# Neural-network predictions for materials that may not exist

Compound & Symmetry & Method & Bulk modulus K [GPa] \\
\hline
monoclinic Sb11 Tc6 W42 & Pm & ML-r2SCAN meta-GGA & 213 \\